# ML estimates for known or invented materials (not simulated directly)

formula, method, remark, formation energy per atom [eV per atom]
amorphous Al26.7Ti11.2B5.2O30.2N26.7, ML-r2SCAN+rVV10, a learned potential made the glass, -2.3
amorphous Si50Ca29Y21 oxynitride with 20% N, ML-r2SCAN+rVV10, a learned potential made the glass, -2.9
amorphous Si22.7Al8.2Bi2.5B2.1O64.5, ML-r2SCAN+rVV10, a learned potential made the glass, -2.9
amorphous Al22.8Si16.5O47.3N13.3, ML-r2SCAN+rVV10, a learned potential made the glass, -2.6
amorphous Si75N17C8 at 2.488 g/cm³, ML-r2SCAN+rVV10, a learned potential made the glass, -0.1
"amorphous lanthanum-titanium-nitrogen (40 at.% La, 27 at.% Ti and 33 at.% N, 2.281 g/cc)", ML-r2SCAN+rVV10, a learned potential made the glass, -1.0
"amorphous niobium-boron (92 at.% Nb and 8 at.% B, 2.771 g/cc)", ML-r2SCAN+rVV10, a learned potential made the glass, 0.3
amorphous Ta11.1Hf9.8Sr6.7Zr6.1O66.3, ML-r2SCAN+rVV10, a learned potential made the glass, -3.4